ML estimates for materials that may not exist (not calculations).

At the ML-HSE06 level, HoCsZnSe3 [#160] (remark: 4f levels left out) shows a predicted lowest direct bandgap of 2.91 eV.
At the ML-r2SCAN+rVV10 level, the (201) surface of Sc3Pt4 [C2/m] shows a direction-averaged surface stress (tensile positive) of 1.73 N/m.
At the ML-r2SCAN level, PtTaRuGe2 [#119] shows an elastic stiffness constant C12 of 171 GPa.
According to ML-r2SCAN+rVV10, MnSnTiTe3 [P21/m] has a maximum sphere-projected spin moment of 4.09 Bohr magnetons.
At the ML-r2SCAN level, LaCuW2O7 [#194] shows a cohesive energy (E_coh) of 6.31 eV atom⁻¹.
According to ML-r2SCAN, Sc2Ru5InB2 [#127] has an ε″(633 nm) of 12.1.
At the ML-r2SCAN level, Mg2SF2 [I4/mmm] shows a F_vib including zero-point energy at 200 K of 41.1 meV/atom.
At the ML-r2SCAN+rVV10 level, Sc6NiSe5 [#12] shows a reflectance at the dip of 25.1 %.
At the ML-r2SCAN shifted to the HSE06 gap level, BaHo(CN2)Br2 [#8] shows an ideal PCE at 0.5 μm absorber thickness (direct transitions only) of 0.7 %.
At the ML-r2SCAN with HSE06 band edges level, substitutional carbon on the antimony site (CSb) in half-Heusler YPtSb (in the growth environment that most promotes this defect) (remark: further charges may be stable) shows a formation energy E_f of the defect with charge -1 for a Fermi level at the top of the valence band of 4.81 eV.
At the ML-r2SCAN level, Sc2Ni9Cu [#123] shows a bare intraband plasma frequency ħω_p of 3.57 eV.
According to ML-r2SCAN, La3Y3Cr4 [#38] has a reflectance at 650 nm of 57.6 %.